Estimates, from a fitted model

# ML-estimated elastic constant C44 [GPa]; ML-estimated atomic volume [Å³/atom]
La1.6Y0.4O3 51, 17.33
TiW2O8 28.7, 16.56
AlVO4 (space group P3121) 32.3, 14.09
EuBr12 4.38, 34.7
AlN0.83As0.17 98, 12.06
CoTa0.72Nb1.28O6 74, 11.37
MnI 12.0, 29.2
Ga3CdCsSb4 16.9, 30.5
Cr3Sb7 40.0, 22.7
F2 1.66, 15.15
IrSiO4 (space group I4_1/amd, #141) 109, 10.16
GaAlNi2 108, 11.95
Al4Ba9F30 28.8, 15.36
Ir0.85Ru0.15 240, 14.05
Zn0.61Mn0.27Mo0.18Fe1.94O4 73, 10.99
Ti0.99Mo0.01C0.95 180, 10.60